SnSe(100) (Pnma)/cubic LaRu$_2$(110) / ML-r2SCAN+rVV10 (remark: this method failed a lab check) / work of separation W$_{sep}$ 2.28 J/m2
anti-ThCr2Si2-type Gd$_2$BiO$_2$(001)/rhombohedral Bi$_2$Te$_3$(0001) / ML-r2SCAN+rVV10 (remark: this method failed a lab check) / work of separation W$_{sep}$ 1.76 J/m2